Machine-learning estimates, not calculations

SnO2(101) grown on BaSiO3(001) | estimated r2SCAN+rVV10 | ideal work of separation: 1.34 J/m^2
CrB(010) grown on Nb(110) | estimated r2SCAN+rVV10 | ideal work of separation: 5.08 J/m^2
Mo3Ga(100) grown on BaAg5(0001) | estimated r2SCAN+rVV10 | ideal work of separation: 2.71 J/m^2
Os(0001)/PtCoO2(11−20) (delafossite structure) interface | estimated r2SCAN+rVV10 (remark: this method has passed no lab check, and failed one on pairs that react) | ideal work of separation: 3.04 J/m^2
BaTe3(100) grown on NaErS2(0001) | estimated r2SCAN+rVV10 | ideal work of separation: 0.33 J/m^2
V2C(110) grown on Nb3Au(110) | estimated r2SCAN+rVV10 | ideal work of separation: 5.5 J/m^2
OsSi(110) grown on CaZrO3(001) | estimated r2SCAN+rVV10 | ideal work of separation: 1.69 J/m^2
Si(111) grown on YTaO4(010) | estimated r2SCAN+rVV10 | ideal work of separation: 1.21 J/m^2
V3Ge(110) grown on TaGe2(10-10) | estimated r2SCAN+rVV10 | ideal work of separation: 5.04 J/m^2
Os(0001) on BeAl2O4(100) (olivine structure) | estimated r2SCAN+rVV10 (remark: this method failed a lab check: a work of adhesion's change between two substrates) | ideal work of separation: 1.57 J/m^2
CrB4(101) grown on Au(111) | estimated r2SCAN+rVV10 | ideal work of separation: 2.46 J/m^2
HfRu(111) grown on RuO2(101) | estimated r2SCAN+rVV10 | ideal work of separation: 4.71 J/m^2